Ir₃Si₄(100) [Pnma] with a Pt(111) [Fm3̄m] overlayer / ML-r²SCAN+rVV10 (remark: this method failed a lab check) / interface separation energy 4.37 J m⁻²
ZnCN₂(110) [I4̄2d] with a Ca₃GeO(110) [Imma] overlayer / ML-r²SCAN+rVV10 (remark: this method failed a lab check) / interface separation energy 1.30 J m⁻²
I4/mcm SrS2(112) on I-42m Cu2ZnGeS4(110) / ML-r²SCAN+rVV10 (remark: this method failed a lab check) / interface separation energy 0.88 J m⁻²
Ag₂GeS₃(100) [Cmc2₁] with a CaIn₂P₂(0001) [P6₃/mmc] overlayer / ML-r²SCAN+rVV10 (remark: this method failed a lab check) / interface separation energy 1.19 J m⁻²
ZrNi₃(0001) [P6₃/mmc] with a TiSb₂(101) [I4/mcm] overlayer / ML-r²SCAN+rVV10 (remark: this method failed a lab check) / interface separation energy 2.87 J m⁻²
Cmcm SnSe(010) on C2/m Mg2Ta2O7(110) / ML-r²SCAN+rVV10 (remark: this method failed a lab check) / interface separation energy 0.36 J m⁻²
PtS₂(0001) [P3̄m1] with a SrSn₂As₂(0001) [R3̄m] overlayer / ML-r²SCAN+rVV10 (remark: this method failed a lab check) / interface separation energy 0.42 J m⁻²
Zr₅Te₄(100) [I4/m] with a CdAs₂O₆(101̄1) [P3̄1m] overlayer, lattice match 3 / ML-r²SCAN+rVV10 (remark: this method failed a lab check) / interface separation energy 1.63 J m⁻²
PbS(100) [Fm3̄m] with a TiH₂(101) [I4/mmm] overlayer / ML-r²SCAN+rVV10 (remark: this method failed a lab check) / interface separation energy 0.86 J m⁻²
Fd-3m LaRh2(100) on I41/amd Mo2N(001) / ML-r²SCAN+rVV10 (remark: this method failed a lab check) / interface separation energy 3.27 J m⁻²
BeSe(110) [F4̄3m] with a Pt(111) [Fm3̄m] overlayer / ML-r²SCAN+rVV10 (remark: this method failed a lab check) / interface separation energy 1.48 J m⁻²
I4/mcm Zr2Si(211) on P63mc GaN(11-20) / ML-r²SCAN+rVV10 (remark: this method failed a lab check) / interface separation energy 2.66 J m⁻²